A fitted model's guesses for materials that may not exist (not simulated directly):

At the ML-r²SCAN level, SiMgO3 (space group Imm2, #44) shows a static dielectric constant of 5.2.